Cmcm ScGe2(010) on P63mc AlN(10-10) by ML-r2SCAN+rVV10 (remark: this method failed a lab check) -> work of separation 2.0 J/m²
crystalline VWN2 on amorphous HfO2 by ML-r2SCAN (remark: a learned potential made the glass) -> work per unit area to separate the interface without relaxation 2.3 J/m²